ML-r²SCAN predicts that a neutral aluminum vacancy in Sn4Al in P3_121 (Al-rich chemical potentials) has a unrelaxed formation energy of 0.76 eV.

ML-r²SCAN gives ZrGe2O6 in Cmc2_1 an electron polaron binding of 153 meV.

ML-r²SCAN gives YAg3La in I4mm a reflectance (650 nm) of 60.1 %.

ML-r²SCAN gives ZnMoZrNb in P4mm a lowest plasma frequency of 3.94 eV.

ML-r²SCAN+U gives Ir2MnSbO8 in Cmmm a transverse sound speed of 3.26 km/s.

ML-r²SCAN+rVV10 shifted to the HSE06 gap gives C16H18NiN4O12 in P-1 an efficiency of an ideal solar cell 0.5 μm thick by direct absorption of 0.3 %.

ML-r²SCAN+rVV10 predicts that Hg2ScNa12Sb3Te12 in R-3c (temperature: 300 K) has a lattice thermal diffusivity of 0.356 mm²/s.

ML-r²SCAN predicts that a neutral copper vacancy in Al3CuPt4 in I4/mmm (Cu-rich chemical potentials) has a unrelaxed formation energy of 0.75 eV.